## Sr<sub>4</sub>Ru<sub>2</sub>O<sub>9</sub> [P321]
ML-r2SCAN results
maximum local magnetic moment: 1.49 μB

## Co<sub>2</sub>HfSnO<sub>6</sub> [Pmn2<sub>1</sub>]
ML-r²SCAN+U+rVV10 results
maximum local magnetic moment: 2.56 μB

## Nb<sub>9</sub>V<sub>3</sub>Ni<sub>6</sub>Ru<sub>5</sub>W [Immm]
ML-r2SCAN results
maximum local magnetic moment: 0.73 μB

## BaGeV2O6 [Cmc21]
ML-r²SCAN+U results
maximum local magnetic moment: 1.49 μB

## NiCo2MnV2O9 [P-3]
ML-r²SCAN+rVV10 results
maximum local magnetic moment: 3.9 μB

## Ca<sub>4</sub>Ti<sub>2</sub>Nb<sub>2</sub>Cr<sub>2</sub>O<sub>15</sub> [C2]
ML-r²SCAN+U results
maximum local magnetic moment: 2.43 μB

## MnAl<sub>9</sub>Cr<sub>2</sub> [P-3m1]
ML-r2SCAN results
maximum local magnetic moment: 2.83 μB

## Ge4RuO10 [P42/mnm]
ML-r2SCAN results
maximum local magnetic moment: 1.01 μB

## Ag<sub>8</sub>CrV<sub>7</sub>F<sub>48</sub> [C2/m]
ML-r2SCAN results
maximum local magnetic moment: 1.57 μB

## Ni<sub>3</sub>PtC [Pm-3m]
ML-r2SCAN results
maximum local magnetic moment: 0.42 μB

## Ca<sub>4</sub>HfAl<sub>5</sub>Co<sub>4</sub>C<sub>5</sub> [C2/m]
ML-r2SCAN results
maximum local magnetic moment: 1.04 μB

## K2MnTiS4 [P2/m]
ML-HSE06 results
maximum local magnetic moment: 4.5 μB